| compound | space group | theory | result |
|---|---|---|---|
| zinc metaborate | I-4 | ML-HSE06 | electronic permittivity 3.07 |
| SrCaRu2O8 | P-3m1 | ML-r2SCAN | electronic permittivity 3.58 |
| barium dimolybdate | Cc | ML-HSE06 | electronic permittivity 3.86 |
| Sc2Te2O7 | Fd-3m | ML-HSE06, on the structure from r2SCAN | electronic permittivity in HSE06 5.67 |
| CaFe2Te4 | Cccm | ML-r2SCAN and r2SCAN+rVV10 | electronic permittivity 11.9 |
| Sb2CoO4 | Cmce | ML-r2SCAN+U and HSE06 | electronic permittivity 4.74 |
| Li2Pb3NpS6 | C2 | ML-HSE06 | electronic permittivity 7.75 |
| K3InS3 | P-31m | ML-r2SCAN and r2SCAN+rVV10 | electronic permittivity 3.46 |
| calcium perrhenate | I-4 | ML-r2SCAN | electronic permittivity 2.99 |
| PbMg2ZrO6 | R-3 | ML-r2SCANh | electronic permittivity 4.13 |
| diantimony tritelluride | C2/m | ML-r2SCAN | electronic permittivity by r2SCAN 26.9 |
| LiSbH20C13O9 | P63/mmc | ML-r2SCAN | electronic permittivity by r2SCAN 2.52 |
| La2Fe2N2O3 | C2/c | ML-r2SCAN and r2SCAN+rVV10 | electronic permittivity 8.1 |
| Cs2CaZn2S4 | P21 | ML-r2SCAN and r2SCAN+rVV10 | electronic permittivity 4.17 |
| Li16Ta15PO48 | Cm | ML-r2SCAN | electronic permittivity 4.28 |
| Sr6GeCO10 | Cmc21 | ML-HSE06 | electronic permittivity 3.04 |
| Be3SnS5 | C2221 | ML-r2SCAN | electronic permittivity by r2SCAN 5.62 |
| Be2Al6O11 | P-1 | ML-HSE06 | electronic permittivity 2.99 |
| Na2UBiBr12 | Pn-3m | ML-HSE06 | electronic permittivity 3.68 |
| Zn2Si5O12 | P2 | ML-r2SCAN | electronic permittivity by r2SCAN 2.45 |
| CuSnF6 | P-1 | ML-r2SCAN and HSE06 | electronic permittivity 2.23 |
| Na2Y3(O2)4 | C2/c | ML-r2SCAN | electronic permittivity by r2SCAN 3.24 |
| BaLuAgS3 | C2/m | ML-r2SCAN | electronic permittivity 6.10 |
| RbLuO2 | R-3m | ML-HSE06 | electronic permittivity 3.37 |
| Li3AlGa2C3 | R-3m | ML-HSE06, on the structure from r2SCAN | electronic permittivity in HSE06 7.17 |
| Ba3SrNb4O14 | P21/c | ML-HSE06 | electronic permittivity 4.42 |
| Cs2KMnF6 | C2/m | ML-HSE06 | electronic permittivity 2.19 |
| Cu3WO5 | Pbam | ML-HSE06 | electronic permittivity 6.13 |
| LiGeTaO5 | P21/c | ML-HSE06 | electronic permittivity 3.48 |
| Mg2SnAs2Se | I-4m2 | ML-r2SCAN | electronic permittivity by r2SCAN 7.54 |
| K3SbSe3 | P213 | ML-r2SCAN | electronic permittivity by r2SCAN 4.16 |
| Cs2Li6HfTe6 | R-3 | ML-r2SCAN | electronic permittivity by r2SCAN 5.36 |